Machine-learning estimates, not calculations

ML-estimated HSE06 run on diamond cubic Si [Fd-3m], Ag on the Si site paired with a Ni_i interstitial finished: fixed-charge binding energy (q = -1) = 0.9 eV
surrogate HSE06 run on θ-Al2O3 [C2/m], Si occupying one Al site and Si on the O sublattice side by side finished: binding energy of the complex formed via Si_Al(+1) + Si_O(+2) → Si_Al–Si_O(+3) = -0.28 eV